amorphous Ca0.7Al0.3O1.15 on GaN by ML-r2SCAN with hybrid band edges (remark: a learned potential made the glass; this method failed a lab check) -> ΔEc (insulator minus the semiconductor) 1.54 eV